Estimated by a model fitted to DFT

## 4H-silicon carbide, complex of the O interstitial and Be on the C site
estimated HSE results
remark: shallow levels aren't counted
(2-/-) thermodynamic transition level above the valence band edge: 2.41 eV

## fluorite-type calcium fluoride, S_i diffusion, q = +2
estimated r²SCAN results
migration barrier: 1.47 eV

## β-Ga2O3 (C2/m), Re on Ga's site next to Si on Ga's site
ML-estimated HSE results
binding energy of the complex for Fermi energy at the conduction band edge (positive if bound): 0 eV

## m-hafnium oxide, complex of Ca on the Hf site and As on the Hf site
ML-estimated HSE results
remark: shallow levels aren't counted
(3-/-) thermodynamic transition level above the valence band edge: 3.74 eV

## α-alumina, complex of the Cu interstitial and C on the Al site
surrogate HSE results
remark: shallow levels aren't counted
(0/+) thermodynamic transition level above the valence band edge: 4.16 eV

## zinc-blende gallium arsenide (F-43m), complex of the C interstitial and Li on the Ga site
estimated HSE results
binding energy of the complex for neutral defects (positive if bound): 1.99 eV

## WS2 (P63/mmc), F migration by the interstitial mechanism, bulk 2H, charge +1
ML-HSE results
migration barrier: 1.76 eV

## monoclinic ordered Hf0.5Zr0.5O2 (Pc), complex of Ge on the Hf site and Ag on the Zr site, an ordered alloy
ML-HSE results
binding energy of the complex for (Ag_Zr-Ge_Hf)• from Ag_Zr× + Ge_Hf• (positive if bound): 0.58 eV